ML-DFT-r2SCAN gives Mg3Mn2S [Pm, #6] a predicted bandgap energy of 0.00 eV.